Machine-learning estimates, not calculations

With surrogate HSE06, we obtain for the nearest-neighbour configuration of an interstitial Co atom and the Sc_Ge substitutional defect in argutite (GeO2) a reaction energy gain for Sc_Ge(0) + Co_i(+2) → Sc_Ge–Co_i(+2) of 1.53 eV.
With estimated HSE06, we obtain for a H_i interstitial beside a Fe_Al substitution in 2H-AlN a binding energy (positive if they attract) (Fe_Al(-1) + H_i(+1) → Fe_Al–H_i(0)) of 1.68 eV.
Calculations on substitutional Ni on the Si site next to one N atom in an interstitial position in diamond cubic Si in Fd-3m with ML-estimated HSE06 yield a neutral-state association energy of 1.49 eV.
With estimated HSE06, we obtain for the nearest-neighbour configuration of B at a site normally held by C and the N interstitial in 4H-SiC in P63mc a binding energy, neutral complex from neutral partners of 2.21 eV.
Calculations on a single Li atom replacing Zn adjacent to interstitial Co in InGaZnO4 in P2/m (an ordered alloy) with ML-predicted HSE06 yield a binding energy when E_F lies at the conduction band's bottom of 0.69 eV.
With ML-predicted HSE06, we obtain for substitutional Si on the Sn site directly beside interstitial Na in α-SnO a binding energy (positive if they attract) (between neutral defects) of 0.2 eV.
Calculations on the nearest-neighbour configuration of the La_Zr substitutional defect and a vacant Zr site in zircon-type ZrSiO4 with ML-estimated HSE06 yield a binding energy of the 0 complex of 0.85 eV.
With ML-predicted HSE06, we obtain for a complex of Ge at a Si site and a Na_Si substitution in low quartz (SiO2) a stabilization energy of the pair in Ge_Si(0) + Na_Si(+2) → Ge_Si–Na_Si(+2) of 0.44 eV.